Values estimated by a neural network for known or invented materials

Calculations on orthorhombic Ag₇ScZn₅ (space group Imm2) with ML-DFT-r2SCAN yield a reflectance (450 nm) of 63 %.